Estimates, from a fitted model

For each compound: ML-estimated static permittivity; ML-estimated fundamental band gap [electronvolts]; ML-estimated melting temperature T_m [K]; ML-estimated bulk modulus [GPa]; ML-estimated hardness [GPa]
RuC₂Br₂O₂: 4.94 2.5 537 9.7 2.2
Ca4LaBi3O10: 25.4 3.2 1539 69 4.4
EuTaGeO₆: 21.1 3.7 1868 147 9
Al0.96B0.04N: 9.4 6.0 2460 217 19
HOPr: 18.0 2.9 1874 96 6.2
V₈Co₂PbO₈: 16.6 0.31 1888 158 9
Ba₀.₉₃Ca₀.₀₇ZrO₃: 53 4.9 2779 153 9
BaTi(PbO₃)₃: 26.1 2.2 1443 102 4.6
Ba₅Y₈Zn₄O₂₁: 18.1 4.8 2019 126 7.8
TiBrS: 10.5 1.5 1270 23.1 2.3
CsGaC: 10.8 1.9 1010 31.9 3.3
O8Ta2ZnZr: 25.7 4.4 1931 187 9
Sr₂Nb₀.₉₂Ta₀.₀₈InLu₀.₀₃₆O₆.₀₅: 25.3 3.6 2296 151 7.8
Ba₀.₁₂Sr₁.₈₈MnSi₂O₇: 8.7 4.8 1727 97 5.7
Pr₃Fe₆P₂O₁₇: 16.5 2.1 1640 132 7.6
Ba₄Nb₂S₉: 17.1 2.2 1606 36.7 2.3
AgVO4.9C0.1Se (space group Pbcm): 16.1 2.2 863 47.0 3.2
PbSn0.54Ti0.46O3: 799 3.2 1522 113 4.2
Ca3LaTa3O12: 31.0 4.6 1988 134 8
RbBi3I9Br: 12.5 1.7 669 12.6 0.57
Ca₆Pr₃Sn₂P₃O₁₄: 16.0 3.0 1817 86 6.3
Al₂Fe₀.₆Cu₀.₄O₄: 10.9 2.2 1856 201 15
Ag₃TaB₀.₀₆₉₉Bi₀.₀₀₆₁O₄.₁₁₅: 15.2 2.1 1191 92 2.9
Ca₅Nb₂Ta₂O₁₅: 34.0 4.0 2128 136 7.4